Surrogate-model predictions

ML-predicted HSE06 gives a nitrogen–nickel defect pair (NO–NiSi) in zircon-type HfSiO$_4$ an E$_{bind}$ ($\mathrm{N_{O}}$ (q = +2) + $\mathrm{Ni_{Si}}$ (q = 0) → ($\mathrm{N_{O}}$-$\mathrm{Ni_{Si}}$) (q = +2), > 0 is attractive) of 3.09 eV. estimated r²SCAN predicts that iridium-vacancy-assisted migration of iridium-site phosphorus in fcc Ir has a migration barrier of 1.59 eV. ML-estimated HSE06 gives a tungsten–nickel defect pair ($\mathrm{W_{In}}$–$\mathrm{Ni_{i}}$) in cubic In$_2$O$_3$ an E$_{bind}$ ($\mathrm{W_{In}}$ (q = +3) + $\mathrm{Ni_{i}}$ (q = 0) + 2 e⁻ → ($\mathrm{W_{In}}$-$\mathrm{Ni_{i}}$) (q = +1), > 0 is attractive) of 0.53 eV. ML-HSE06 gives a cadmium–germanium defect pair (CdSi–GeSi) in alpha-quartz SiO$_2$ an E$_{bind}$ ($\mathrm{Cd_{Si}}$ (q = -2) + $\mathrm{Ge_{Si}}$ (q = 0) → ($\mathrm{Cd_{Si}}$-$\mathrm{Ge_{Si}}$) (q = -2), > 0 is attractive) of 0.02 eV. surrogate HSE06 gives an oxygen–potassium defect pair ($\mathrm{O_{Zr}}$–$\mathrm{K_{i}}$) in ZrSiO$_4$ [No. 141] (remark: shallow levels aren't counted) a (-/2-) CTL above the VBM of 4.39 eV. estimated HSE06 gives a carbon–chlorine defect pair ($\mathrm{C_{O}}$–$\mathrm{Cl_{i}}$) in rock-salt MgO (remark: shallow levels aren't counted) a (+/0) CTL above the VBM of 3.17 eV. surrogate HSE06 gives a potassium–scandium defect pair (KGa–ScGa) in zinc-blende GaP an E$_{bind}$ (neutral pair from neutral constituents, > 0 is attractive) of 0.17 eV. estimated HSE06 gives a sodium–strontium defect pair (NaZr–SrHf) in ordered Hf$_{0.5}$Zr$_{0.5}$O$_2$ [No. 7] (ordered alloy structure) an E$_{bind}$ (Fermi level at the conduction band minimum, > 0 is attractive) of -0.74 eV.